Values estimated by a neural network for materials that may not exist (not first-principles results):

C₂H₄Br₈O₂Rb₂ (C2) / ML-DFT-HSE06 / predicted Eg^dir: 3.54 eV
BeInGeN₃ (P1̄) / ML-HSE06+D3 / predicted Eg^dir: 3.11 eV
CaNiH₃GaP₂O₁₀ (C2/c) / ML-DFT-HSE06 / predicted Eg^dir: 6.00 eV
PbInMoF6 (P-3) / ML-DFT-HSE06 / predicted Eg^dir: 3.35 eV
BaAc₂Gd₄V₂O₁₅ (C2/c) / ML-DFT-HSE06 / predicted Eg^dir: 4.10 eV
nickel indium titanium oxide NiIn₂TiO₆ (Pna2₁) / ML-r²SCAN+U / predicted Eg^dir: 2.65 eV
copper zirconium tin oxide Cu₄Zr₄SnO₁₂ (P3̄m1) / ML-DFT-r2SCAN / predicted Eg^dir: 1.80 eV
SrDyGa4O7 (P1) / ML-r²SCAN+U (remark: 4f levels left out) / predicted Eg^dir: 2.73 eV
RbMgAlAsP (P4/nmm) / ML-r²SCAN+rVV10 / predicted Eg^dir: 1.76 eV
K₅Na₁₅Si₄Sb₁₂ (P4₃2₁2) / ML-r²SCAN+rVV10 / predicted Eg^dir: 1.02 eV
RbKCd2O3 (Cm) / ML-DFT-HSE06 / predicted Eg^dir: 2.12 eV
zinc tin fluoride ZnSnF₄ (C2/c) / ML-r²SCAN+rVV10 / predicted Eg^dir: 3.57 eV
VO(AsO₄) (P4/nmm) / ML-HSEsol / predicted Eg^dir: 3.71 eV
KNpWS₂O₄ (Imma) / ML-DFT-r2SCAN / predicted Eg^dir: 0.82 eV
barium beryllium molybdenum oxide Ba₂BeMoO₆ (Fm3̄m) / ML-DFT-HSE06 / predicted Eg^dir: 3.17 eV
C₂H₅N₄O₃PZn (P2₁/c) / ML-r²SCAN+rVV10 / predicted Eg^dir: 5.08 eV
C₁₀H₂N₄O₈Sr₃ (C2/c) / ML-r²SCAN+rVV10 / predicted Eg^dir: 3.80 eV
C₃H₇ClN₈ (P1̄) / ML-DFT-HSE06 / predicted Eg^dir: 4.99 eV
RbNiThTe3 (P312) / ML-r²SCAN+rVV10 / predicted Eg^dir: 0.66 eV
Ba3SiS5 (P4/ncc) / ML-DFT-HSE06 / predicted Eg^dir: 3.55 eV
Mg₂Mn₂O₄Se (Pnma) / ML-DFT-r2SCAN / predicted Eg^dir: 1.06 eV
Sr6LaMn(GaO3)6 (P-1) / ML-r²SCAN+U / predicted Eg^dir: 1.58 eV
Na3MoF7 (P1) / ML-DFT-HSE06 / predicted Eg^dir: 3.18 eV
Na₄Ta₄MoW₃N₁₆ (Pnma) / ML-DFT-HSE06 / predicted Eg^dir: 2.09 eV